Surrogate-model predictions

R-3m MoB2(10-14) on Fm-3m PbTe(111) by estimated r2SCAN+rVV10 (remark: this method failed a lab check: work of separation) => work of separation 1.19 J m⁻²
orthorhombic SrSnO₃(001)/double perovskite Ca₃WO₆(010) interface by estimated r2SCAN+rVV10 => work of separation 2.75 J m⁻²
cubic SrTe(100)/TiO₂(100) (P4₂/mnm) interface by estimated r2SCAN+rVV10 => work of separation 0.7 J m⁻²
hexagonal Tm(10-10)/rock-salt NdTe(100) interface by estimated r2SCAN+rVV10 => work of separation 1.48 J m⁻²
Pnma LaRhO3(001) on Pnma GdScO3(100) by estimated r2SCAN+rVV10 => work of separation 3.2 J m⁻²
tetragonal Ba₂ZnN₂(001)/orthorhombic RuSb₂(101) interface by estimated r2SCAN+rVV10 => work of separation 0.94 J m⁻²
Pnnm InS(101) on Cmc21 HfGeTe4(010) by estimated r2SCAN+rVV10 => work of separation 0.23 J m⁻²
hexagonal CrSb(10-10)/orthorhombic NiSi(001) interface by estimated r2SCAN+rVV10 => work of separation 2 J m⁻²
hexagonal WS₂(0001)/cubic BaSe(100) interface by estimated r2SCAN+rVV10 => work of separation 0.32 J m⁻²
I4/mmm HfH2(101) on Fm-3m PtSn2(111) by estimated r2SCAN+rVV10 => work of separation 1.43 J m⁻²
cubic Ir(111)/cubic BAs(110) interface by estimated r2SCAN+rVV10 (remark: this method failed a lab check: work of separation) => work of separation 3.34 J m⁻²
hexagonal Ru(0001)/tetragonal TiAlN₂(110) [rock salt (100)] interface by estimated r2SCAN+rVV10 => work of separation 2.76 J m⁻²
Pna21 ZnCl2(010) on Fm-3m RbH(110) by estimated r2SCAN+rVV10 => work of separation 1.05 J m⁻²
orthorhombic V₃B₄(001)/c-BN(110) interface by estimated r2SCAN+rVV10 (remark: this method failed a lab check: work of separation) => work of separation 2.43 J m⁻²
α-Pt₂Si(101)/cubic YP(100) interface by estimated r2SCAN+rVV10 => work of separation 1.91 J m⁻²
orthorhombic Co₂Si(101)/bcc Cr(110) interface by estimated r2SCAN+rVV10 => work of separation 4.84 J m⁻²